A fitted model's guesses for known or invented materials

| formula | symmetry | case | method | remark | result |
|---|---|---|---|---|---|
| orthorhombic Mn₄ZrRu₆ (001) surface | Cmcm | - | an ML model of the study of adsorption in HSE06 (starting from r²SCAN's structures) | - | HSE06 ΔE_ads(O) -1.04 eV |
| rhombohedral Zr₅Sn₂C₃ (011̄5) surface | R3̄m | - | ML-RPBE | - | ΔE_H (RPBE) -0.78 eV |
| monoclinic LiInMgSe₃ (512̄) surface | Cm | - | ML-r²SCAN+rVV10 | - | surface energy σ 0.58 J/m² |
| orthorhombic Bi₂ZnZrO₆ | Pba2 | temp. 300 K | ML-r²SCAN | - | isotope-pure lattice thermal conductivity (LTC) 1.54 W/m·K |
| hexagonal Y₂Pt₇Ga₁₂ (224̄1) surface | P6̄ | - | ML-RPBE | - | ΔE_H (RPBE) -0.21 eV |
| GdSi deposited on Ge(111) | - | - | ML-r²SCAN | - | interface energy per unit area -0.09 J/m² |
| Sr3CdF8 | Pm-3m | - | ML-r²SCAN | - | electron band mass 0.61 mₑ |
| orthorhombic Cu₂BeSiS₄ | Pmn2₁ | - | ML-r²SCAN | - | static k value 8.3 |
| orthorhombic CaZnAl | Pnma | - | ML-r²SCAN | - | bulk resistivity at room temperature 24.8 uOhm cm |
| Ni(001) coating on ilmenite-structured MgTiO₃(101̄4) | - | - | ML-r²SCAN+rVV10 with HSE06 band edges | - | E_c − E_F at the interface 1.23 eV |
| BaSrGa2Se5 | C2/c | Sm on Sr's site | ML-r²SCAN+rVV10 with HSE06 band edges | further charges may be stable; 4f levels left out | E(+/0) - E_VBM 2.40 eV |
| β-Al₁.₂₅In₀.₂₅Ga₀.₅O₃/β-(Al₀.₆₂₅Ga₀.₃₇₅)₂O₃ heterojunction (substrate: β-Al₀.₂₅Ga₁.₇₅O₃(010)) | - | - | an ML model of a dielectric-dependent hybrid+SOC | this method failed a lab check | valence band offset of β-Al₁.₂₅In₀.₂₅Ga₀.₅O₃ with respect to β-Al₁.₂₅Ga₀.₇₅O₃ -0.08 eV |